Estimates, from a fitted model

Columns: ML-estimated polycrystalline shear modulus [GPa]; ML-estimated mean atomic volume [Å³/atom]; ML-estimated polycrystalline Young's modulus [GPa]; ML-estimated thermal conductivity λ [W/(m K)]
HgCr$_4$Al$_8$ [I4/mmm, #139], 66 15.39 161 9.6
TaNbV, 49 16.82 135 16.4
HfTiMo [Im-3m], 42 18.29 114 18.7
TaNbP$_2$O$_8$, 42 13.47 108 3.03
strontium lithium erbium germanide Sr6Li5ErGe5, 26 25.7 59 1.10
SnBi$_4$S$_7$, 22 25.1 53 0.77
Lu$_2$BaAl$_2$O$_7$, 90 12.29 222 2.77
Ni$_3$In$_2$Si$_3$O$_{12}$, 80 10.43 206 4.71
Cu$_2$Ga$_{0.21}$Ge$_{0.79}$Se$_3$ [Imm2, #44], 23 21.6 59 1.67
TbB2N2, 110 10.37 259 30.4
BaLiB$_5$O$_9$, 29 10.94 70 2.44
Rh3Si2S2, 76 15.01 196 10.3
Tm$_{12}$Fe$_{2.13}$Pb$_{2.87}$, 32 26.4 82 1.05
Mn$_6$FeSiP$_4$, 80 12.44 211 3.66
Dy$_2$SrB$_2$O$_7$, 56 12.29 141 2.40
Si$_2$Rh, 49 14.69 135 42.1